Approximate values: calculated results with some random noise added.

Result for silicon contacted by amorphous Ni0.50Si0.50 (sample 4) with Ga in place of Si at site 3 of plane 3 (4 neighboring Si atoms), approximate r2SCAN (VASP, unrelaxed, k points: 8) level, change in electron Schottky barrier height: about 0.2 eV.
For the change in electron Schottky barrier height of silicon contacted by amorphous Mo0.33Si0.67 (sample 4) with Sb in place of Si at site 1 of plane 2 (4 neighboring Si atoms), approximate r2SCAN (VASP, relaxed) yields -0.45 eV.
Turning to silicon contacted by amorphous Ni0.50Si0.50 (sample 4) with Al in place of Si at site 3 of plane 2 (4 neighboring Si atoms), the approximate r2SCAN (Ansatz, on VASP's structure) change in electron Schottky barrier height amounts to 0.1 eV.
The change in electron Schottky barrier height that approximate r2SCAN (VASP, relaxed, cutoff ev: 420, datasets: semicore) assigns to substitutional As on Si site 11 (5 Ti and 2 Si neighbors) in the film of the amorphous Ti0.50Si0.50/Si contact (sample 6) is 0.0 eV.
For silicon contacted by amorphous Ti0.33Si0.67 (sample 2) with P in place of Si at site 1 of plane 3 (4 neighboring Si atoms), the change in electron Schottky barrier height at the approximate r2SCAN (VASP, relaxed, k points: 4) level of theory is -0.60 eV.
Next is substitutional Ga on Si site 5 (6 Ti and 3 Si neighbors) in the film of the amorphous Ti0.50Si0.50/Si contact (sample 2), where approximate r2SCAN (Ansatz, on VASP's structure) puts the change in electron Schottky barrier height at 0.0 eV.
The approximate r2SCAN (VASP, unrelaxed, k points: 4) value of the change in electron Schottky barrier height for the P-on-Ge substitutional defect with 1 Ti and 3 Ge neighbours in the amorphous Ti0.50(Si,Ge)0.50 overlayer on Si0.5Ge0.5 (contact sample 11, site 3) is about -0.14 eV.
The table lists the approximate r2SCAN (VASP, relaxed, k points: 3) change in electron Schottky barrier height for the Ga-for-Si substitution in layer 2 of wide a-Ti0.50(Si,Ge)0.50/Si0.5Ge0.5 interface sample 7 (site 1, NN: 2 Ge + 2 Si) as about 0.05 eV.
The entry for silicon contacted by amorphous Ti0.62Si0.38 (sample 2) with In in place of Si at site 4 of plane 3 (4 neighboring Si atoms) records the approximate HSE06+SOC change in electron Schottky barrier height as 0.38 eV.
Going by approximate HSE06+SOC, the change in electron Schottky barrier height for the Sn-for-Si substitution in layer 2 of a-Ti0.50Si0.50/Si interface sample 9 (site 4, NN: 2 Ti + 4 Si) should be 0.18 eV.
For substitutional In on Si site 1 (4 Co and 2 Si neighbors) in the film of the amorphous Co0.50Si0.50/Si contact (sample 1), the change in electron Schottky barrier height at the approximate HSE06+SOC level of theory is -0.07 eV.
Within approximate r2SCAN (VASP, relaxed), the change in electron Schottky barrier height for silicon contacted by amorphous Ni0.50Si0.50 (sample 4) with Sb in place of Si at site 3 of plane 4 (4 neighboring Si atoms) comes to -1.03 eV.
We report the approximate r2SCAN (Ansatz, on VASP's structure, spin orbit: False) change in electron Schottky barrier height for Sb substituting for Si in plane 5 (site 8, 4 Si neighbors) at the a-Ti0.50Si0.50/Si interface, wide sample 1 as about -0.24 eV.
With exchange and correlation described by approximate r2SCAN (VASP, relaxed), the change in electron Schottky barrier height for the Se impurity with 1 titanium and 7 silicon neighbours in a cavity of the amorphous Ti0.50Si0.50 overlayer contacting the Si substrate (site 1 of wide sample 6) is -0.27 eV.
The approximate r2SCAN (VASP, relaxed) result for the change in electron Schottky barrier height of the S-for-Si substitution in layer 1 of a-Ti0.50Si0.50/Si interface sample 26 (site 1, NN: 3 Ti + 3 Si) is 0.05 eV.
